formula	symmetry	system	method	remark	result
Ca18Hf2Ga10Ag3Pt5	C2/m	-	ML-DFT (r2SCAN)	-	compression modulus 47.6 GPa
P3121 GaPO4(0001) on I4/mmm Ca4P2O(001), fit 2	-	-	ML-r2SCAN+rVV10 with HSE06 band edges	-	valence band offset (GaPO$_{4}$ relative to Ca$_{4}$P$_{2}$O) -4.30 eV
Sc$_{11}$Mg$_{9}$Au$_{4}$	Cmmm	-	ML-DFT (r2SCAN)	-	ΔH$_{f}$ -0.35 eV per atom
Ti$_{2}$Al$_{4}$Fe$_{2}$NiPt$_{3}$	P6$_{3}$/mmc	-	ML-DFT (r2SCAN)	-	plasma energy 2.19 eV
ZnLuRhO4	Imma	(001) surface	ML-r2SCAN+U	-	ionization potential (IP) 4.51 eV
crystalline MoTaN$_{2}$/a-ZrO$_{2}$, with 4.5 O/nm² at the interface	-	-	ML-DFT (r2SCAN)	a learned potential made the glass	unrelaxed interfacial separation energy per unit area 4.55 J m-2
Pm-3m FeNi3(111) on R-3m Sb2Te2Se(0001)	-	-	ML-r2SCAN+rVV10 with HSE06 band edges	this method failed a lab check	Schottky barrier Φ$_{n}$ -0.32 eV
PdBi$_{2}$/monolayer Sb$_{2}$Te$_{3}$ contact	-	-	ML-r2SCAN+rVV10 with HSE06 band edges	this method failed a lab check	Schottky barrier Φ$_{n}$ -0.26 eV
Cs$_{2}$RbZr$_{9}$Pa$_{2}$O$_{10}$	P$\bar{6}$m2	-	ML-DFT (r2SCAN)	-	compression modulus 104 GPa
amorphous S28Ga27Se45	-	-	ML-r2SCAN+D3	a learned potential made the glass	predicted electronic band gap ignoring tail states 1.63 eV
Ba2HfIrO6	Cmmm	-	ML-DFT (r2SCAN)	-	compression modulus 174 GPa
β-Al1.25In0.25Ga0.5O3/β-Al0.5Ga1.5O3 on β-Al0.5In0.5GaO3(010)	-	-	an ML model of a dielectric-dependent hybrid+SOC	this method failed a lab check	valence band offset (β-Al$_{1.25}$In$_{0.25}$Ga$_{0.5}$O$_{3}$ relative to β-Al$_{0.5}$Ga$_{1.5}$O$_{3}$) -0.24 eV
ScHf$_{3}$Pt$_{2}$	Pmc2$_{1}$	-	ML-DFT (r2SCAN)	-	predicted band gap 0.00 eV
NaAuGa2Te4	I-4	-	ML-r2SCAN+rVV10	-	compression modulus 40.9 GPa
Ba$_{2}$PdZrO$_{6}$	P2$_{1}$/c	migration of the barium vacancy, ion charge: 2, path: the easiest	ML-HSE06 on a learned potential's paths	-	migration barrier 3.49 eV
cubic Mg$_{3}$P$_{2}$	-	antimony substituting for phosphorus ($\mathrm{Sb_{P}}$)	an ML model of the study of a defect (r2SCAN+rVV10, against HSE06's band edges)	further charges may be stable	formation energy of the defect with the Fermi level at mid-gap, under growth conditions that favour it 0.54 eV